compound & space group & case & method & remark & transition level above valence band (0/-1) [eV] \\
\hline
Sr6Y2Al4O15 & C2 & point defect F_O & ML-r2SCAN with HSE06 band edges & further charges may be stable & 5.3 \\
chromic fluoride & R-3c & point defect H_i & ML-r2SCAN with HSE06 band edges & further charges may be stable & 4.6 \\